* Cs3KGa4O8 (I-42d): ML-r²SCAN+U stiffness coefficient c44 28 GPa
* orthorhombic Ba2IrAuIn4 (Amm2): ML-r2SCAN stiffness coefficient c44 19 GPa